These calculated values have been blurred a little, so none is exact

Task: estimate the approximate HSE result for a niobium–vacancy defect pair (Nb$_{\mathrm{Sn}}$–V$_{\mathrm{Sn}}$) in rutile SnO$_{2}$ in P4$_{2}$/mnm, no. 136 (remark: Nb_Sn–v_Sn(+1) can rearrange into a lower defect; the host may rearrange around Nb_Sn–v_Sn(+1); the host may rearrange around Nb_Sn–v_Sn(0); Nb_Sn–v_Sn can rearrange into a lower defect).
Answer: E$_{CBM}$ - E(1+/0) 1.7 eV

Task: estimate the approximate HSE result for a nitrogen–scandium defect pair (N$_{\mathrm{O}}$–Sc$_{\mathrm{Hf}}$) in HfZrO$_{4}$ (hafnium zirconium oxide) in Pc, no. 7 (chemically ordered alloy).
Answer: E$_{CBM}$ - E(2+/1+) 3.08 eV

Q: What does approximate HSE give for In on Si's site next to Se on Si's site in diamond cubic Si in Fd-3m (remark: at or just beyond a band edge in HSE06)?
A: The E$_{CBM}$ - E(0/1-) is -0.38 eV.

Q: What does approximate HSE give for a fluorine–silicon defect pair (F$_{\mathrm{O}}$–Si$_{\mathrm{La}}$) in A-La$_{2}$O$_{3}$ (remark: some electrons of F_O–Si_La(-5) may be the host's own; F_O–Si_La(-5) may not be converged; the host may rearrange around F_O–Si_La(-5))?
A: The E$_{CBM}$ - E(0/5-) is 0.68 eV.